At the ML-r²SCAN and r²SCAN+rVV10 level, KRb6BaSb10 [R32] shows a high-frequency dielectric constant ε_∞ of 7.35.
At the ML-DFT-r2SCAN level, titanium disulfide (TiS2) [No. 169] shows a high-frequency dielectric constant ε_∞ (r2SCAN) of 13.8.
At the ML-r²SCAN+U and PBEsol+U level, HfW7Si16O48 [No. 5] shows a high-frequency dielectric constant ε_∞ of 3.30.
At the ML-r²SCAN+U and HSE06 level, Pt2TiO6 [C2/m] shows a high-frequency dielectric constant ε_∞ of 6.53.
According to ML-DFT-r2SCAN, Co2ThCr2O7 [C2/m] has a high-frequency dielectric constant ε_∞ (r2SCAN) of 5.84.
According to ML-r²SCAN+U and HSE06, KNiAsO4 [No. 148] has a high-frequency dielectric constant ε_∞ of 2.91.
According to ML-DFT-HSE06, CdZn2F6 [No. 12] has a high-frequency dielectric constant ε_∞ of 2.27.
According to ML-r²SCANh, URuS3 [No. 62] has a high-frequency dielectric constant ε_∞ of 13.7.